Calculated results with some random noise added

hexagonal lanthanum oxide, Ge-Si pair (GeLa–SiLa) by approximate HSE06 -> pair binding energy for Ge_{La}⁻ + Si_{La}⁺ -> (Ge_{La}-Si_{La})⁰ (energy released on pairing) 0.68 eV
alpha-alumina, N-H pair (N_{O}–Hᵢ) by approximate HSE06 -> pair binding energy for N_{O}⁻ + Hᵢ⁺ -> (N_{O}-Hᵢ)⁰ (energy released on pairing) 2.68 eV
monoclinic hafnium oxide in P2₁/c, Lu-Sr pair (LuHf–SrHf) by approximate HSE06 (remark: the host may rearrange around Lu_Hf–Sr_Hf(0); the host may rearrange around Sr_Hf(+1)) -> pair binding energy for Lu_{Hf}⁻ + Sr_{Hf}⁺ -> (Lu_{Hf}-Sr_{Hf})⁰ (energy released on pairing) 1.18 eV
bulk 2H-molybdenum disulfide in P6₃/mmc, migration of the B interstitial, +1 charge state by approximate r2SCAN -> migration energy for two-dimensional diffusion in the (0 0 1) plane 0.96 eV
wurtzite aluminum nitride, vacancy-vacancy pair (VAl–VN) by approximate HSE06 (remark: at or just beyond a band edge in HSE06) -> charge-state transition level (2-/3-) referenced to the VBM 6.17 eV
ordered Hf₀.₅Zr₀.₅O₂ in Pc, Al-Mg pair (AlZr–MgHf), ordered mixed crystal by approximate HSE06 (remark: the host may rearrange around Al_Zr–Mg_Hf(0); Al_Zr–Mg_Hf can rearrange into a lower defect; the host may rearrange around Mg_Hf(0)) -> pair binding energy for Al_{Zr}⁰ + Mg_{Hf}⁰ -> (Al_{Zr}-Mg_{Hf})⁰ (energy released on pairing) 0.96 eV
β-Ga2O3 in C2/m, Zn on Ga's site next to a vacancy of O by approximate HSE06 -> charge-state transition level (+/-) referenced to the VBM 2.96 eV
monoclinic zirconia, N-Ta pair (NO–TaZr) by approximate HSE06 (remark: N_O–Ta_Zr(+6) may not be converged) -> charge-state transition level (6+/5+) under the CBM 5.16 eV
4H-silicon carbide, S-vacancy pair (SC–VSi) by approximate HSE06 (remark: S_C–v_Si can rearrange into a lower defect; v_Si can rearrange into a lower defect) -> pair binding energy for EF at the VBM (energy released on pairing) 2.19 eV
diamond (carbon), As-Be pair (AsC–BeC) by approximate HSE06 -> pair binding energy for As_{C}⁺ + Be_{C}²⁻ -> (As_{C}-Be_{C})⁻ (energy released on pairing) 2.5 eV
periclase (magnesium oxide), Al-H pair (Al_{Mg}–Hᵢ) by approximate HSE06 -> pair binding energy for Al_{Mg}⁺ + Hᵢ⁺ -> (Al_{Mg}-Hᵢ)²⁺ (energy released on pairing) -0.39 eV
c-silicon, Ge-Sb pair (GeSi–SbSi) by approximate HSE06 -> pair binding energy for Ge_{Si}⁰ + Sb_{Si}⁺ -> (Ge_{Si}-Sb_{Si})⁺ (energy released on pairing) 0.55 eV
hexagonal boron nitride, C-Mg pair (CB–MgB) by approximate HSE06 -> pair binding energy for C_{B}⁺ + Mg_{B}⁻ -> (C_{B}-Mg_{B})⁰ (energy released on pairing) 1.7 eV
zincblende zinc telluride, N-P pair (NTe–PTe) by approximate HSE06 (remark: the host may rearrange around N_Te–P_Te(+2)) -> pair binding energy for N_{Te}⁻ + P_{Te}⁻ + 4 h⁺ -> (N_{Te}-P_{Te})²⁺ (energy released on pairing) 1.13 eV
quartz (silica) in P3₂21, S-Cu pair (S_{O}–Cuᵢ) by approximate HSE06 (remark: S_O–Cu_i(+2) is lower with its parts further apart) -> charge-state transition level (2+/+) referenced to the VBM 1.14 eV
hafnium silicate in I4₁/amd, Al-vacancy pair (AlSi–VO) by approximate HSE06 -> charge-state transition level (2-/3-) referenced to the VBM 7.32 eV